Values estimated by a neural network (not first-principles results)

ML-HSE06 with spin–orbit coupling predicts that the interface of In$_{x}$Ga$_{1-x}$As (x = 0.875) with Zn$_{0.3125}$Mg$_{0.6875}$Se$_{0.4375}$Te$_{0.5625}$ grown on InP(001) (remark: this method failed a lab check) has a valence band lineup (In$_{0.875}$Ga$_{0.125}$As measured from Zn$_{0.3125}$Mg$_{0.6875}$Se$_{0.4375}$Te$_{0.5625}$) of 0.72 eV.
ML-r2SCAN+rVV10 gives BaTiO (P4/nmm, no. 129) a bulk modulus of 39.2 GPa.
ML-r2SCAN+rVV10 gives Be2Hg2Te3Se (P3) an E$_{form}$ of -0.34 eV atom⁻¹.
ML-r2SCAN+rVV10 predicts that Pbcn MgTe2O5(110) on F-43m BeS(111)B (remark: this method failed a lab check) has an interface separation energy of 1.07 J m-2.
ML-r2SCAN+rVV10 predicts that rhombohedral TlBiS$_{2}$(0001)/trigonal SiO$_{2}$(01$\bar{1}$1) (remark: this method failed a lab check) has an interface separation energy of 0.40 J m-2.
ML-r2SCAN+U gives CaMoO$_{4}$ (Ia$\bar{3}$d, no. 230) a m$_{h}$* of 5.0 m_e.
ML-r²SCAN gives SmLiS$_{2}$ (P2$_{1}$/c, no. 14) (300 K) a lattice thermal conductivity without isotope scattering of 2.20 W/m-K.
ML-r2SCAN+D3 predicts that Se$_{85}$Sb$_{6}$Si$_{5}$Ga$_{4}$ glass (remark: a learned potential made the glass) has a predicted E$_{g}$ (without band tails) of 1.43 eV.
ML-r²SCAN gives RbN (I41/amd) a predicted band gap of 0.00 eV.
ML-r²SCAN gives BaYPuO$_{6}$ (P$\bar{3}$1c, no. 163) a predicted band gap of 2.03 eV.
ML-r2SCAN+rVV10 gives Nb$_{3}$AtBr$_{7}$ (P3m1, no. 156) an electron band mass of 5.5 m_e.
ML-GGA-PBEsol gives GdAg$_{2}$ (Fd$\bar{3}$m, no. 227) a bulk resistivity at room temperature of 32.4 uOhm cm.